# Values estimated by a neural network for possibly hypothetical materials (not first-principles results)

Calculations on In0.4375Ga0.5625As/Si0.25Ge0.75 on Ge(110) with ML-HSE06 + SOC (remark: this method failed a lab check) yield a valence band offset of In₀.₄₃₇₅Ga₀.₅₆₂₅As with respect to Si₀.₂₅Ge₀.₇₅ of -0.17 eV. With ML-HSE06 + SOC, we obtain for the Ge/Al₀.₄₃₇₅Ga₀.₅₆₂₅As₀.₈₁₂₅Sb₀.₁₈₇₅ heterojunction on a (001) GaAs substrate (remark: this method failed a lab check) a valence band offset of Ge with respect to Al₀.₄₃₇₅Ga₀.₅₆₂₅As₀.₈₁₂₅Sb₀.₁₈₇₅ of 0.52 eV. Calculations on Ge/Si0.3125Ge0.6875 on Si0.625Ge0.375(001) with ML-HSE06 + SOC (remark: this method failed a lab check) yield a valence band offset of Ge with respect to Si₀.₃₁₂₅Ge₀.₆₈₇₅ of 0.33 eV. With ML-HSE06 + SOC, we obtain for the Si₀.₇₈₁₂₅Ge₀.₂₁₈₇₅/Si₀.₇₈₁₂₅Ge₀.₁₂₅Sn₀.₀₉₃₇₅ heterojunction on a (110) Ge substrate (remark: this method failed a lab check) a valence band offset of Si₀.₇₈₁₂₅Ge₀.₂₁₈₇₅ with respect to Si₀.₇₈₁₂₅Ge₀.₁₂₅Sn₀.₀₉₃₇₅ of -0.06 eV. With ML-HSE06 + SOC, we obtain for InP/GaAs0.875Sb0.125 on InP(001) (remark: this method failed a lab check) a valence band offset of InP with respect to GaAs₀.₈₇₅Sb₀.₁₂₅ of -0.69 eV. With ML-HSE06 + SOC, we obtain for the In₀.₁₂₅Ga₀.₈₇₅P/In₀.₀₆₂₅Al₀.₉₃₇₅As₀.₂₅P₀.₇₅ heterojunction on a (001) GaP substrate (remark: this method failed a lab check) a valence band offset of In₀.₁₂₅Ga₀.₈₇₅P with respect to In₀.₀₆₂₅Al₀.₉₃₇₅As₀.₂₅P₀.₇₅ of 0.35 eV. With ML-HSE06 + SOC, we obtain for the In₀.₃₁₂₅Al₀.₆₈₇₅P/Zn₀.₃₁₂₅Cd₀.₆₈₇₅S heterojunction on a (110) ZnS substrate (remark: this method failed a lab check) a valence band offset of In₀.₃₁₂₅Al₀.₆₈₇₅P with respect to Zn₀.₃₁₂₅Cd₀.₆₈₇₅S of 0.74 eV. With ML-HSE06 + SOC, we obtain for the Si₀.₈₇₅Ge₀.₁₂₅/Si heterojunction on a (001) Ge substrate (remark: this method failed a lab check) a valence band offset of Si₀.₈₇₅Ge₀.₁₂₅ with respect to Si of 0.06 eV. With ML-HSE06 + SOC, we obtain for the GaAs₀.₅₆₂₅Sb₀.₄₃₇₅/GaAs₀.₁₈₇₅Sb₀.₈₁₂₅ heterojunction on a (001) In₀.₆₂₅Ga₀.₃₇₅As substrate (remark: this method failed a lab check) a valence band offset of GaAs₀.₅₆₂₅Sb₀.₄₃₇₅ with respect to GaAs₀.₁₈₇₅Sb₀.₈₁₂₅ of -0.26 eV. With ML-HSE06 + SOC, we obtain for the In₀.₈₇₅Ga₀.₁₂₅P/MgS₀.₆₂₅Te₀.₃₇₅ heterojunction on a (001) Hg₀.₆₈₇₅Zn₀.₃₁₂₅Se substrate (remark: this method failed a lab check) a valence band offset of In₀.₈₇₅Ga₀.₁₂₅P with respect to MgS₀.₆₂₅Te₀.₃₇₅ of 0.57 eV. With ML-HSE06 + SOC, we obtain for the Al₀.₂₅Ga₀.₇₅As/In₀.₂₅Al₀.₇₅As₀.₈₁₂₅P₀.₁₈₇₅ heterojunction on a (001) In₀.₅Ga₀.₅P substrate (remark: this method failed a lab check) a valence band offset of Al₀.₂₅Ga₀.₇₅As with respect to In₀.₂₅Al₀.₇₅As₀.₈₁₂₅P₀.₁₈₇₅ of 0.29 eV. With ML-HSE06 + SOC, we obtain for the Si₀.₀₉₃₇₅Ge₀.₉₀₆₂₅/GaAs₀.₇₅P₀.₂₅ heterojunction on a (001) Si substrate (remark: this method failed a lab check) a valence band offset of Si₀.₀₉₃₇₅Ge₀.₉₀₆₂₅ with respect to GaAs₀.₇₅P₀.₂₅ of 0.63 eV. Calculations on In0.0625Al0.9375As0.4375P0.5625/AlAs0.5625Sb0.4375 on GaAs0.4375P0.5625(001) with ML-HSE06 + SOC (remark: this method failed a lab check) yield a valence band offset of In₀.₀₆₂₅Al₀.₉₃₇₅As₀.₄₃₇₅P₀.₅₆₂₅ with respect to AlAs₀.₅₆₂₅Sb₀.₄₃₇₅ of -1.06 eV. Calculations on the Al₀.₃₇₅Ga₀.₆₂₅N/In₀.₂₅Al₀.₆₂₅Ga₀.₁₂₅N heterojunction on a (101̄0) AlN substrate with ML-HSE06 + SOC (remark: this method failed a lab check) yield a valence band offset of Al₀.₃₇₅Ga₀.₆₂₅N with respect to In₀.₂₅Al₀.₆₂₅Ga₀.₁₂₅N of -0.21 eV. Calculations on the Hg₀.₁₈₇₅Zn₀.₈₁₂₅Se/Zn₀.₃₇₅Mg₀.₆₂₅S₀.₁₈₇₅Se₀.₈₁₂₅ heterojunction on a (001) GaAs substrate with ML-HSE06 + SOC (remark: this method failed a lab check) yield a valence band offset of Hg₀.₁₈₇₅Zn₀.₈₁₂₅Se with respect to Zn₀.₃₇₅Mg₀.₆₂₅S₀.₁₈₇₅Se₀.₈₁₂₅ of 0.76 eV. With ML-HSE06 + SOC, we obtain for the Al₀.₃₇₅Ga₀.₆₂₅Sb/ZnTe heterojunction on a (001) ZnTe substrate (remark: this method failed a lab check) a valence band offset of Al₀.₃₇₅Ga₀.₆₂₅Sb with respect to ZnTe of 0.63 eV.